At ambient conditions the ML-estimated energy gap of SrSc2(SiO3)4 is 6.5 electronvolts.

At ambient conditions the ML-estimated energy gap of monoclinic Li<sub>3</sub>GaAs<sub>2</sub> (P2<sub>1</sub>/c) is 1.4 electronvolts.